These notes report only estimates from a machine-learned model of what the named methods would give, not calculations or measurements. Some random noise has been added.

For an extra Cr atom between lattice sites trapped by a vacancy decorated with one N on adjacent substitutional sites in Si (Fd-3m), the trap binding energy (last interstitial only, all species neutral, positive if trapped) at the surrogate HSE06 level of theory is 2.9 eV.
The pairwise binding energy obtained with surrogate HSE06 for a single vanadium interstitial and substitutional Mg on the Ge site in adjacent positions in the SiGe, ordered as zinc blende (the real alloy is random) lattice (remark: all defects neutral) is about 2.11 eV.
When the F interstitial next to one Cd atom in place of a host Ge atom in SiGe is treated with surrogate HSE06, the association energy (energy released on pairing, with all species neutral) is 1.6 eV.
The surrogate HSE06 value of the neutral complex binding energy for interstitial C in the first coordination shell of one Bi atom in place of a host Ge atom in SiGe is 0.8 eV.
Here the incremental interstitial binding energy for the complex formed when Ni at an interstitial site joins a single N4V defect in Ge (remark: all defects neutral) is given by surrogate HSE06 as 0.93 eV.
Here the trap binding energy (last interstitial only, all species neutral, positive if trapped) for the Sc_i defect bound to a dopant-vacancy complex of composition Se3V in silicon is given by surrogate HSE06 as 2.41 eV.
When the Te_Si substitutional defect paired with a substitutional Zn atom at nearest-neighbour distance in Si (Fd-3m) is treated with surrogate HSE06, the binding energy (drop in energy from two distant neutral defects to one neutral pair) is 3.0 eV.
For a substitutional Mn atom as a nearest neighbour of the H-on-Ge substitution in Ge, the binding energy (drop in energy from two distant neutral defects to one neutral pair) expected from surrogate HSE06 is 1.07 eV.
Here the neutral-pair binding energy (positive when the pair is more stable than its separate neutral parts) for the nearest-neighbour pair of W at an interstitial site and the Si_Ge substitutional defect in germanium is given by surrogate HSE06 as 0.49 eV.
Note that the surrogate HSE06 binding energy (separated minus paired, all defects neutral) for Ni on the Si sublattice adjacent to an interstitial B atom in Si (Fd-3m) is 3.76 eV.
